Surrogate-model predictions for real and hypothetical materials

[ML-r2SCAN] ReMo6OsC8 (space group I4/mmm): formation enthalpy = -0.01 eV per atom
[ML-r2SCAN] Cu2Pt5Al (space group No. 55): formation enthalpy = -0.45 eV per atom